Rough figures, taken from calculations and perturbed at random

* baddeleyite-type hafnia, pair made of Lu at the Hf position and Sr at the Hf position (LuHf–SrHf): approximate DFT-HSE06 (remark: the host may rearrange around Lu_Hf–Sr_Hf(-1); the host may rearrange around Sr_Hf(0)) association energy ((Lu_Hf–Sr_Hf)⁻ from Lu_Hf⁻ + Sr_Hf⁰, positive if bound) 0.41 eV
* tetragonal rutile stannic oxide, pair made of Ga at the Sn position and Sb at the Sn position (GaSn–SbSn): approximate DFT-HSE06 association energy (Fermi level at the conduction band minimum, positive if bound) 0.5 eV
* IGZO in P2/m, pair made of N at the O position and Sn at the Ga position (NO–SnGa), ordered alloy phase: approximate DFT-HSE06 association energy (neutral pair from neutral constituents, positive if bound) 1.95 eV
* α-quartz silicon dioxide, pair made of Mg at the Si position and a missing O atom (MgSi–VO): approximate DFT-HSE06 (remark: the host may rearrange around Mg_Si(0)) association energy ((Mg_Si–v_O)⁰ from Mg_Si⁰ + v_O⁰, positive if bound) 5.43 eV
* 2H-WS2 in P63/mmc, O on S's site next to Ta on W's site: approximate DFT-HSE06 association energy (Fermi level in the middle of the gap, positive if bound) 0.14 eV
* 4H-silicon carbide in P6₃mc, pair made of Ti at the Si position and the F interstitial (Ti_Si–Fᵢ): approximate DFT-HSE06 association energy (neutral pair from neutral constituents, positive if bound) 0.8 eV
* θ-aluminum oxide in C2/m, pair made of N at the O position and a missing O atom (NO–VO): approximate DFT-HSE06 association energy ((N_O–v_O)⁺ from N_O⁻ + v_O²⁺, positive if bound) 1.77 eV
* monoclinic zirconium dioxide, pair made of Si at the Zr position and a missing Zr atom (SiZr–VZr): approximate DFT-HSE06 (remark: Si_Zr–v_Zr(-4) may not be converged; v_Zr can rearrange into a lower defect) association energy ((Si_Zr–v_Zr)⁴⁻ from Si_Zr⁰ + v_Zr⁴⁻, positive if bound) 2.16 eV